Wherever a method is named below, the value is a machine-learned estimate of what it would give, not a calculation or measurement. Some random noise has been added.

The predicted solute segregation energy (energy with the dopant at its preferred interface site less that with it in the semiconductor) for N substituting for Si sitting between the W5Si3 film and the Si (111) surface (remark: an idealized interface), using estimated r²SCAN, is -2.1 eV.
The estimated HSE06 pairing energy for neutral defects (isolated defects minus complex) for a pair made of a substitutional C impurity and a substitutional Cr impurity (C_Ge–Cr_Ge) in diamond-cubic Ge is 1.2 eV.
The predicted pair binding energy (neutral defects, positive means attraction) for a vacancy–palladium defect pair (V_{Si}–Pd_{i}) in 4H-carborundum (P63mc, hexagonal), using estimated HSE06, is about 8.8 eV.
The entry for CoAl (110)/TiC (001) (rock salt type) with B at 0.70 monolayer coverage between film and substrate (remark: this method has passed no lab check, and failed one on pairs that react) records the estimated r2SCAN+rVV10 film-substrate work of separation (including relaxation, with the impurity remaining on the surface where it is more stable) as 3.8 J/m2.
The table lists the estimated HSE06 binding energy (positive if they attract) (between neutral defects) for the Cl_{As}–Wᵢ center in CuAu-I ordered InGaAs₂ (P4̄m2, an ordered alloy) as 0.86 eV.
The estimated r²SCAN segregation energy per atom (most stable interface position minus a position inside the semiconductor) for the NbGe2/Ge (110) interface with an extra Au atom between lattice sites (remark: an idealized interface) is -2.79 eV.
For the W_Cu–Ni_i pair in Cu2O (Pn-3m, no. 224), estimated HSE06 gives the binding energy (positive if they attract) (between neutral defects) as 2.0 eV.
As for interstitial Ti bound to a single S3V defect in diamond cubic Si (Fd3̄m, #227), the interstitial binding energy (relative to the existing neutral cluster and a distant neutral interstitial, positive if bound) with estimated HSE06 comes out at 1.82 eV.
The estimated HSE06 result for the binding energy of the complex (neutral defects, isolated defects minus complex) of a chlorine interstitial defect next to carbon substituting for oxygen (Cl_i–C_O) in tetragonal GeO2 is about 2.6 eV.
The short answer is that the estimated r²SCAN segregation energy (negative when the best interface site is more stable than a site inside the semiconductor) for one C atom in an interstitial position at an interface site in the TiGe2/Si (111) stack (remark: an idealized interface) is -2.1 eV.
The estimated HSE06 number for the binding energy of the added interstitial of the defect in diamond cubic Si (No. 227) made by adding H at an interstitial site to a monovacancy with four C substituted in its first shell (remark: all defects neutral) is 3.0 eV.
For reference, the estimated HSE06 binding energy for neutral pair from neutral constituents (isolated defects minus complex) for interstitial Ru next to interstitial S in anatase TiO2 (I41/amd) is 2.8 eV.
For a vacancy of Al next to Bi on Al's site in rhombohedral LaAlO3 (R-3c), the complex binding energy (neutral pair from neutral constituents, positive if bound) expected from estimated HSE06 is about 5.4 eV.
Here the relaxed separation energy per unit area for a layer of W (110) on a substrate of TaN-terminated Ta2N (10-11) (ε-Fe2N type) with 4.2 atoms/nm² of C sandwiched between them (remark: not checked against measurements) is given by estimated r²SCAN as 3.1 J/m2.
Using estimated r²SCAN, we find that the work of adhesion (energy per area to part the interface into relaxed surfaces, leaving the impurity where the energy is lower) for the Ce (111)-on-TiSi2 (111) (C54 structure) interface carrying B at a coverage of 1.14 ML (remark: not checked against measurements) is 2.81 J/m2.
Property: energy of segregation (dopant at the optimal interface site minus dopant in the semiconductor); system: a-Sc0.6La0.4O1.5 on Si (100) with the Cr interstitial at the interface (remark: an idealized interface; a learned potential made the glass); estimated r²SCAN value: 0.4 eV.
